Values estimated by a neural network for known or invented materials (not simulated directly)

compound	symmetry	theory	remark	result
non-crystalline Nb2O5–SnO2–TiO2 (68.1 mol% Nb2O5, 20.2 mol% SnO2, 11.8 mol% TiO2)	-	ML-r2SCAN+rVV10	a learned potential made the glass	formation energy E_f -2.76 eV per atom
(130) Pd3Sn2 surface	Cmcm	ML-r2SCAN+rVV10	-	γ_surf 1.33 J m⁻²
cubic indium antimonide (110)/PbS3(100) [P-42_1m]	-	ML-r2SCAN+rVV10 with HSE06 band edges	-	VBO (film − the substrate) 0.74 eV
Ni4Rh4Ga	I4/mmm	ML-DFT (r2SCAN)	-	formation enthalpy -0.10 eV per atom
MgAl2InSe4	I-42m	ML-r2SCAN+rVV10	-	bulk modulus K 38.5 GPa
amorphous As19Ga5Ge7Se69	-	ML-r2SCAN+D3	a learned potential made the glass	energy of formation -0.10 eV per atom
(331) Y2Au3Si surface	Fmmm	an ML model of the study of adsorption in HSE06+D4 (starting from r2SCAN's structures)	-	HSE06-D4 adsorption energy of CO -1.29 eV
RbBaUSe4	I4mm	ML-r2SCAN+rVV10	-	electron effective mass 4.5 m_0